ML-r²SCAN gives VMg3 in P-3m1 a ΔHf of 0.08 eV atom⁻¹.
ML-HSE gives ordered AgTa0.5Nb0.5O3 in P2_12_12 an electronic dielectric constant of 5.30.
an ML model of a dielectric-dependent hybrid+SOC gives the KNbO3–K0.5Ag0.5NbO3 heterointerface (substrate: LSAT(001)) (remark: this method failed a lab check) a VBO (KNbO3 − K0.5Ag0.5NbO3) of -0.67 eV.
ML-r2SCAN+rVV10 gives non-crystalline Al0.48Ge0.36Hf0.16O1.01N0.5 (remark: a learned potential made the glass) a mass per unit volume of 5.05 g/cm³.
ML-HSE predicts that Hg3In2Se6 in C2 has a predicted Eg of 1.04 eV.
ML-r2SCAN+rVV10 predicts that Sc3Po3Br2Cl in Pmmn has a predicted Eg of 0.45 eV.
ML-r²SCAN predicts that Y2Mg3CuSiMo4 in Cm has a compression modulus of 99 GPa.
an ML model of a dielectric-dependent hybrid+SOC predicts that the SrZrO3–PbHfO3 heterointerface (substrate: La0.5Bi0.5In0.5Y0.5O3(001)) (remark: this method failed a lab check) has a VBO (SrZrO3 − PbHfO3) of -1.20 eV.
ML-r2SCAN with HSE06 band edges gives the rubidium self-interstitial (Rb_i) in RbGaTeS in I-42d (remark: further charges may be stable) a donor level (0/+1) above Ev of 2.47 eV.
ML-r2SCAN+rVV10 gives YScTe2SeS in P-1 (temperature: 300) a mean κ_lat at room temperature with no phonon–isotope scattering (r2SCAN phonon BTE) of 1.40 W/m-K.
ML-r2SCAN+U predicts that SrMg11Ni24O36 in Cmmm (remark: without LO-TO splitting) has a highest optical phonon frequency at Γ of 622 cm⁻¹.
ML-r²SCAN predicts that Nd(OH)2Br in P2_1/m has an ε∞ (r2SCAN) of 3.55.
ML-r2SCAN with hybrid band edges gives a ML WSe2 channel with a La0.6Ga0.4O1.5 dielectric (remark: a learned potential made the glass; this method failed a lab check) a CBO (La0.6Ga0.4O1.5 − WSe2) of 2.28 eV.
ML-r2SCAN+U gives NbNi2MoO7 in P2/c an average electron effective mass of 4.7 m0.
ML-HSE06+SOC gives the In0.4375Ga0.5625As–In0.1875Al0.625Ga0.1875As0.4375Sb0.5625 heterointerface (substrate: InP(001)) (remark: this method failed a lab check) a VBO (In0.4375Ga0.5625As − In0.1875Al0.625Ga0.1875As0.4375Sb0.5625) of -0.24 eV.
ML-r2SCAN with HSE06 band edges gives the AlN (0001)–Ni3B interface (remark: this method failed a lab check) an electron injection barrier of 2.88 eV.
ML-r2SCAN+rVV10 with HSE06 band edges predicts that orthorhombic RuP2 (010)/cubic SrTiO3 (110) has a VBO (RuP2 − SrTiO3) of 2.02 eV.
ML-GGA-PBEsol gives the (01-12) face of TbAl2Si2 in P-3m1 a surface energy per unit area of 0.98 J/m².
ML-r2SCAN with HSE06 band edges gives interstitial H in SrGa2As2 in P2/m (in the growth that favours it most) (remark: further charges may be stable) a formation energy for EF in the middle of the band gap of 1.39 eV.
ML-HSE predicts that TlPu2F7 in Cmmm has a predicted Eg of 3.47 eV.
ML-r²SCAN predicts that the (10-14) face of Hf4V2CoIrRh9 in P-3m1 has an electron work function of 4.22 eV.
ML-r2SCAN+rVV10 predicts that amorphous Ta60Hf25Sr8Nb7 oxide (remark: a learned potential made the glass) has an E-modulus of 97 GPa.
ML-r2SCAN with HSE06's shift gives non-crystalline In5Ge40Se55 (at.%) (remark: a learned potential made the glass; this method failed a lab check) a predicted Tauc optical gap of 1.16 eV.
ML-r²SCAN gives MgHfF6 in Cmme a hole effective mass mp* of 4.4 m0.
ML-r²SCAN predicts that the (111) surface of V3Zn2N in P4132 has a surface energy per unit area of 2.55 J/m².
ML-r2SCAN+rVV10 predicts that cobalt dioxide (CoO2) in P2_1/m has a static dielectric constant of 14.8.
ML-r2SCAN+rVV10 with HSE06 band edges gives SnSe (100) [Pnma]/hexagonal CdS (10-10), fit 2 a VBO (SnSe − CdS) of 1.33 eV.
ML-GGA-PBEsol predicts that the (10-10) face of LiAc3Ru2O9 in P-3m1 has an electron work function of 3.24 eV.
ML-r2SCAN+rVV10 gives Al4As2Se3 in Pnma an average electron effective mass of 0.43 m0.
ML-r²SCAN gives Na3HoP2 in P-3m1 an ε∞ (r2SCAN) of 8.2.
ML-r²SCAN gives the Co_Mn + Mn_Co antisite pair in Mn3Co in P4/mmm (charge: 0) a formation energy of a pair of neighbouring anti-site defects of 0.06 eV.
ML-r²SCAN gives Pd53Sn27 in F-43m a compression modulus of 139 GPa.